Machine-learning estimates.

Q: What does ML-r²SCAN+U shifted to the HSE06 gap give for Sr2MnWO6 (space group P1, no. 1)?
A: The optical birefringence (λ → ∞) is 0.0224.

Q: What does ML-r²SCAN+rVV10 shifted to the HSE06 gap give for SrLaAuTe2Se (space group Cmcm, no. 63)?
A: The optical birefringence (λ → ∞) is 0.071.

Task: estimate the ML-r²SCAN shifted to the HSE06 gap result for K2YbTaFe2PbO10 (space group P-1).
Answer: optical birefringence (λ → ∞) 0.071

Q: What does ML-r²SCAN+rVV10 shifted to the HSE06 gap give for K2SbAsS4 (space group Pc, no. 7)?
A: The optical birefringence (λ → ∞) is 0.209.

Task: estimate the ML-r²SCAN shifted to the HSE06 gap result for Sc4SiGeO10 (space group I41/amd, no. 141).
Answer: optical birefringence (λ → ∞) 0.0157

Task: estimate the ML-r²SCAN shifted to the HSE06 gap result for Na2NiNp3O12 (space group C2/m).
Answer: optical birefringence (λ → ∞) 0.092

Task: estimate the ML-r²SCAN+U shifted to the HSE06 gap result for AgNiVO4 (space group R-3, no. 148).
Answer: optical birefringence (λ → ∞) 0.038

Task: estimate the ML-r²SCAN shifted to the HSE06 gap result for BaMg2(CO3)2F2 (space group Cmcm, no. 63).
Answer: optical birefringence (λ → ∞) 0.113

Q: What does ML-r²SCAN+rVV10 shifted to the HSE06 gap give for SbOF3 (space group Aem2, no. 39)?
A: The optical birefringence (λ → ∞) is 0.073.

Task: estimate the ML-r²SCAN+U+rVV10 shifted to the HSE06 gap result for Ca3Mn3Tl3Br10Cl5 (space group P3, no. 143).
Answer: optical birefringence (λ → ∞) 0.0250

Q: What does ML-r²SCAN shifted to the HSE06 gap give for TiPN3 (space group Amm2, no. 38)?
A: The optical birefringence (λ → ∞) is 0.33.

Task: estimate the ML-r²SCAN shifted to the HSE06 gap result for BaSr3Ge2 (space group Pmc21).
Answer: optical birefringence (λ → ∞) 0.112